{"formula": "Nb", "sg": "Fm-3m", "case": "dilute W solute", "xc": "ML-r2SCAN", "heat of solution from its element [eV]": -0.06}
{"formula": "Fm-3m LiI(100) on C2/m Ga4GeO8(20-1)", "xc": "ML-r2SCAN+rVV10 with HSE06 band edges", "valence offset (film less substrate) [eV]": 3.51}
{"formula": "AgCuInGaTe4", "sg": "I-4", "case": "Si on Ga's site", "xc": "ML-HSE06", "remark": "further charges may be stable", "transition level above valence band (+1/0) [eV]": 1.08}
{"formula": "As1 C1 Hf2", "sg": "P6₃/mmc", "xc": "ML-r2SCAN", "mean linear thermal expansion at 300 K [ppm/K]": 7.2}
{"formula": "GaSb(001) covered by ZrCr₂", "xc": "ML-r2SCAN", "interface energy [J/m²]": 0.22}
{"formula": "Sc2 Sn5 Ta1", "sg": "Cmcm", "case": "(111) surface plane", "xc": "ML-r2SCAN", "surface energy [J/m²]": 0.86}
{"formula": "Ga2 In1 La5", "sg": "I4/mcm", "case": "Gaᵢ migration, path: the easiest", "xc": "ML-r2SCAN on a learned potential's paths", "migration barrier [eV]": 0.64}
{"formula": "Cs2 Li1 Nb1 Se4", "sg": "Fddd", "case": "(111) surface plane", "xc": "ML-r2SCAN", "ionization potential [eV]": 4.52}
{"formula": "Gd1 Re1 Se6 Sr2", "sg": "Fm3̄m", "xc": "ML-r2SCAN", "formation energy [eV per atom]": -1.40}
{"formula": "As2 Ca6 Ga2 Se5", "sg": "P2₁", "xc": "ML-r2SCAN+rVV10", "formation energy [eV per atom]": -1.74}
{"formula": "LiGdMo2O8", "sg": "P2/c", "xc": "ML-r2SCAN", "remark": "without LO-TO splitting", "highest zone-center phonon frequency [cm⁻¹]": 918}
{"formula": "amorphous Si₀.₄₆Y₀.₃₁B₀.₂₃OxNy (N/(N+O) = 0.3)", "xc": "ML-r2SCAN+rVV10", "remark": "a learned potential made the glass", "density [g/cm³]": 3.48}
{"formula": "amorphous Sb₂₂Te₄₁Y₃₇", "xc": "ML-r2SCAN+rVV10", "remark": "a learned potential made the glass", "formation energy [eV/atom]": -0.95}
{"formula": "film of Hf₃Cu on a-HfO₂", "xc": "ML-r2SCAN", "remark": "a learned potential made the glass", "unrelaxed work of separation [J/m²]": 3.70}
{"formula": "Li3 Sb2 Sc1 Se6", "sg": "C2/m", "xc": "ML-r2SCAN+rVV10", "hole mass [m_e]": 0.38}
{"formula": "S2 Sn1 Te4 Ti2 V6", "sg": "C2/m", "xc": "ML-r2SCAN+rVV10", "estimated band gap [eV]": 0.00}
{"formula": "WSSe monolayer (S side down) supported on Cu(111)", "xc": "ML-r2SCAN+rVV10 with HSE06 band edges", "remark": "this method failed a lab check", "electron barrier [eV]": 0.43}
{"formula": "Be1 Cd1 S2", "sg": "Pna2₁", "case": "substitutional Li on the Cd site", "xc": "ML-r2SCAN with HSE06 band edges", "remark": "further charges may be stable", "transition level above valence band (0/-1) [eV]": 0.50}
{"formula": "Al2 Ga5 La5", "sg": "C2/m", "xc": "ML-r2SCAN", "plasma frequency [eV]": 2.21}
{"formula": "Ti3 Zn1 Zr1", "sg": "P1̄", "xc": "ML-r2SCAN", "formation energy [eV per atom]": -0.05}
{"formula": "SiAs₂ bilayer", "xc": "ML-r2SCAN+rVV10", "remark": "this method failed a lab check", "work of separation [J/m²]": 0.291}
{"formula": "Ba1 O3 Pb1", "sg": "Pnma", "case": "(121) surface plane", "xc": "an ML model of the study of adsorption in HSE06 (starting from r2SCAN's structures)", "adsorption energy of OH by HSE06 [eV]": 1.17}
{"formula": "film of Hf₃Pt on a-ZrO₂", "xc": "ML-r2SCAN", "remark": "a learned potential made the glass", "unrelaxed work of separation [J/m²]": 4.26}
{"formula": "lanthanum in nickel at 550 K", "xc": "ML-r2SCAN", "free energy of segregation to grain boundaries [eV]": -2.20}